Estimates for ideal, clean interfaces

| Crystal | Method | Remark | Work of separation [J/m²] |
|---|---|---|---|
| Heusler Co2MnSn (111) grown on monoclinic SrGa4O7 (110) | surrogate r2SCAN+rVV10 | this method failed a lab check: work of separation | 2.08 |
| Fm-3m Li2S(110) on Pnma LaInO3(100) | surrogate r2SCAN+rVV10 | - | 1.25 |
| hexagonal Ru (10-10) grown on δ-UO3 (100) | surrogate r2SCAN+rVV10 | this method failed a lab check: work of separation | 1.82 |
| C2/m CuAl(11-2) on P21/m Ta2Se3(10-1) | surrogate r2SCAN+rVV10 | - | 0.9 |
| Fm-3m ErAs(100) on P4/mmm TaRu(101) | surrogate r2SCAN+rVV10 | - | 2.53 |
| fcc Au (100) grown on SnSe (010) (Cmcm) | surrogate r2SCAN+rVV10 | this method failed a lab check: work of separation | 1.23 |
| bcc V (100) grown on hexagonal YCuO2 (11-20) | surrogate r2SCAN+rVV10 | this method failed a lab check: work of separation | 2.19 |
| cubic ScS (100) grown on orthorhombic Sr2Sn (100) | surrogate r2SCAN+rVV10 | this method failed a lab check: work of separation | 0.59 |
| bcc Ta (100) grown on orthorhombic Pb3O4 (100) | surrogate r2SCAN+rVV10 | this method failed a lab check: work of separation | 4.29 |
| fcc Ag (110) grown on half-Heusler LiAlGe (110) | surrogate r2SCAN+rVV10 | this method failed a lab check: work of separation | 1.61 |
| tetragonal TiAl3 (112) grown on bcc Mo (110) | surrogate r2SCAN+rVV10 | - | 4.71 |
| tetragonal CuAl2 (110) grown on 1T-PtTe2 (0001) | surrogate r2SCAN+rVV10 | - | 0.91 |
| B2 HoRh (111) grown on A15 Nb3Te (111) | surrogate r2SCAN+rVV10 | - | 3.74 |
| Pbca PdSe2(001) on Immm K2PtS2(011) | surrogate r2SCAN+rVV10 | - | 0.43 |
| fcc Al (100) grown on wurtzite CuI (10-10) | surrogate r2SCAN+rVV10 | this method failed a lab check: work of separation | 0.8 |
| cubic NiAl (110) grown on orthorhombic Ni2Ge (100) | surrogate r2SCAN+rVV10 | - | 3 |